amorphous Zn60As17W17Nb6 oxide; ML-r²SCAN (remark: a learned potential made the glass); DC dielectric constant 12.6
Na2SiPbO5(111) surface in C2, from the bulk band edges; ML-HSE06; VBM depth below vacuum 6.74 eV